According to ML-HSE06, a (10-10) slab of hexagonal CsMgCl3 in No. 194 (from the bulk band edges) has an ionization energy of 7.13 eV.
According to ML-r²SCAN, a (20-1) slab of monoclinic K2CuAs4O12 in No. 9 (from the bulk band edges) has an ionization energy of 6.89 eV.
At the ML-r2SCAN+U level, a (116) slab of monoclinic Ba8Mn4O13 in No. 5 (from the bulk band edges) shows an ionization energy of 2.78 eV.
At the ML-HSE06 level, a (11-20) slab of trigonal Sr2Se3SO12 in No. 162 (from the bulk band edges) shows an ionization energy of 8.47 eV.
According to ML-r²SCAN, a (11-1) slab of monoclinic KBa2ReO6 in No. 14 (from the bulk band edges) has an ionization energy of 4.73 eV.
According to ML-HSE06, a (100) slab of triclinic BaBi2O4 in No. 2 (from the bulk band edges) has an ionization energy of 5.20 eV.
According to ML-r²SCAN, a (010) slab of monoclinic BaAl4Si5O17 in No. 11 (from the bulk band edges) has an ionization energy of 7.80 eV.
At the ML-r2SCAN+rVV10 level, a (110) slab of tetragonal Cs4GeSb2Te in No. 121 (from the bulk band edges) shows an ionization energy of 2.53 eV.
At the ML-HSE06 level, a (010) slab of wurtzite-kesterite Ag2ZnSnS4 (from the bulk band edges) shows an ionization energy of 6.54 eV.
According to ML-HSE06, a (11-20) slab of rhombohedral Cd4BeSe5 in No. 160 (from the bulk band edges) has an ionization energy of 6.14 eV.
At the ML-HSE06 level, the (11-20) surface of CaMn(SO4)2 in P-3m1 (from the bulk band edges) shows an ionization energy of 8.20 eV.
According to ML-r2SCAN+U, a (0001) slab of trigonal BaMgVF6 in No. 149 (from the bulk band edges) has an ionization energy of 2.76 eV.